Calculated results with some random noise added

[approximate hybrid DFT (HSE06)] m-ZrO₂, V_{O}–C_{O} pair: binding energy (isolated defects minus complex) for C_{O}²⁻ + V_{O}¹⁺ → (C_{O}-V_{O})¹⁻ = 0.98 eV
[approximate DFT (r2SCAN)] HfO₂ (P2₁/c), Hᵢ migration, monoclinic, charge state -1 (remark: The r2SCAN search in the smaller supercell gave a path whose top lies 0.5 eV above this path's highest saddle in that same cell): energy barrier for migration within the (1 0 0) plane = 2.28 eV
[approximate hybrid DFT (HSE06)] 4H-SiC, Ga_{Si}–Be_{Si} pair: binding energy (isolated defects minus complex) for neutral pair from neutral constituents = 0.48 eV